Machine-learning estimates, not calculations

## Ta (111)/LaPt2 (100)
ML-r2SCAN+rVV10 results
work of separation per unit area: 3.85 J m⁻²

## ZnF2 (100)/KBr (100)
ML-r2SCAN+rVV10 results
work of separation per unit area: 0.44 J m⁻²

## cubic BN (110)/InSbS3 (001)
ML-r2SCAN+rVV10 results
work of separation per unit area: 0.4 J m⁻²

## VIr3 (110)/YMg (110)
ML-r2SCAN+rVV10 results
work of separation per unit area: 4.63 J m⁻²

## BaNb4O6 (001)/YSb (100)
ML-r2SCAN+rVV10 results
work of separation per unit area: 1.45 J m⁻²

## PaAs (100)/NbB2 (0001)
ML-r2SCAN+rVV10 results
work of separation per unit area: 3.4 J m⁻²

## tetragonal HfO2 (100)/Li2ZrF6 (10-10)
ML-r2SCAN+rVV10 results
work of separation per unit area: 1.04 J m⁻²

## HoTl (110)/NbRh3 (111)
ML-r2SCAN+rVV10 results
work of separation per unit area: 3.5 J m⁻²

## Cu (111)/Zr3AlN (010)
ML-r2SCAN+rVV10 results
work of separation per unit area: 3.69 J m⁻²

## TaSe3 (001)/Sr2SnS4 (010)
ML-r2SCAN+rVV10 results
remark: this method failed a lab check: work of separation
work of separation per unit area: 0.43 J m⁻²

## Cd (0001)/rutile-type GeO2 (110) stack
ML-r2SCAN+rVV10 results
remark: this method failed a lab check: a work of adhesion's change between two substrates
interface separation energy: 0.7 J m⁻²

## B6P (01-12)/LaYO3 (110)
ML-r2SCAN+rVV10 results
work of separation per unit area: 1.81 J m⁻²